LuPa2SiNi2P3 (P-3), (0001) surface by ML-RPBE -> hydrogen adsorption energy calculated with the RPBE functional -0.36 eV
ZnC4N4H2S6 (Pbcn), (010) face by ML-RPBE -> hydrogen adsorption energy calculated with the RPBE functional 0.82 eV
BaHg2As2 (I41/amd), (103) face by an ML model of the study of adsorption in HSE06 (starting from r²SCAN's structures) -> HSE06 adsorption energy of H2O -0.55 eV
SrCa2O3 (Pmmn), (010) face by an ML model of the study of adsorption in HSE06+D4 (starting from r²SCAN's structures) -> E_ads of OH (HSE06+D4) 1.27 eV
LuHfCN (R3m), (11-20) face by ML-RPBE -> chlorine adsorption energy calculated with the RPBE functional -2.15 eV
La4Zr4Si3Sb7 (C2), (100) face by ML-RPBE -> E_ads of OH (RPBE) -1.44 eV
CoInAs (Pmn21), (010) face by an ML model of the study of adsorption in HSE06 (starting from r²SCAN's structures) -> E_ad of H using HSE06 -0.25 eV
SmFe4B (P6/mmm), (0001) face by ML-RPBE -> E_ads of OH (RPBE) -1.35 eV
ScCu2Al5 (I4/mmm), (114) face by ML-RPBE -> hydrogen adsorption energy calculated with the RPBE functional -0.30 eV
NbIr2 (I41/amd), (100) surface by ML-BEEF-vdW, on RPBE's structures -> BEEF-vdW adsorption energy of CO -1.92 eV
RbRh2As2 (I4/mmm), (102) face by ML-RPBE -> hydrogen adsorption energy calculated with the RPBE functional -0.10 eV
Sc3Nb2Ge5MoC2 (Cmcm), (023) face by an ML model of the study of adsorption in HSE06 (starting from r²SCAN's structures) -> E_ad of H using HSE06 -0.66 eV
BaSnO4 (Pnma), (210) face by ML-r²SCAN -> adsorption energy E_ads of H at the r2SCAN level -1.22 eV
Sc3Al2Fe3Co5 (C2/m), (010) face by ML-RPBE -> E_ads of CO (RPBE) -1.99 eV
IrPt7Si4 (Pmm2), (112) surface by ML-RPBE -> oxygen adsorption energy calculated with the RPBE functional 0.25 eV
LiHgGaGeP4 (I-4), (100) face by ML-RPBE -> sulfur adsorption energy calculated with the RPBE functional -0.75 eV
SrCuAu4Ga2 (R-3m), (01-12) surface by an ML model of the study of adsorption in HSE06 (starting from r²SCAN's structures) -> HSE06 adsorption energy of OH -0.72 eV
KYPt7 (R-3m), (10-17) face by ML-RPBE -> oxygen adsorption energy calculated with the RPBE functional 0.14 eV
LaRuSbO (P4/nmm), (102) face by ML-RPBE -> sulfur adsorption energy calculated with the RPBE functional -1.51 eV
TaPtP (Pnma), (210) face by ML-RPBE -> hydrogen adsorption energy calculated with the RPBE functional -0.30 eV
Fe2Zn4RuSn (P4/mmm), (110) face by ML-RPBE -> carbon adsorption energy calculated with the RPBE functional 2.37 eV
CuHgGaTe3 (Cm), (100) face by an ML model of the study of adsorption in HSE06 (starting from r²SCAN's structures) -> E_ad of H using HSE06 0.87 eV
Ba2Sb5O9 (P4/mmm), (001) face by ML-r²SCAN -> adsorption energy E_ads of F at the r2SCAN level -0.85 eV
Al4Cr3Te10 (R3m), (11-20) face by an ML model of the study of adsorption in HSE06 (starting from r²SCAN's structures) -> HSE06 adsorption energy of CH3 0.43 eV
Bi4Al2S9 (C2/c), (11-2) surface by ML-RPBE -> nitrogen adsorption energy calculated with the RPBE functional 1.64 eV
La3Co2Zn4 (C2/m), (100) surface by ML-RPBE -> hydrogen adsorption energy calculated with the RPBE functional -0.53 eV
TcMo2O8 (P-3m1), (0001) face by ML-RPBE -> hydrogen adsorption energy calculated with the RPBE functional 0.17 eV
Ac2C2N (P4/nmm), (101) surface by an ML model of the study of adsorption in HSE06+D4 (starting from r²SCAN's structures) -> adsorption energy of hydrogen from HSE06 with the D4 dispersion correction -0.74 eV
Sr6Al2H7CN15 (P-1), (112) surface by an ML model of the study of adsorption in HSE06+D4 (starting from r²SCAN+rVV10's structures) -> adsorption energy of sulfur from HSE06 with the D4 dispersion correction -0.84 eV
Sc4Sb2O (I4/mmm), (001) face by ML-RPBE -> chlorine adsorption energy calculated with the RPBE functional -1.89 eV
ScHf2N3 (P-3m1), (10-12) face by ML-r²SCAN -> adsorption energy E_ads of F at the r2SCAN level -2.79 eV
Au15PdZn4 (P4/mmm), (115) face by ML-r²SCAN -> adsorption energy E_ads of H at the r2SCAN level -0.04 eV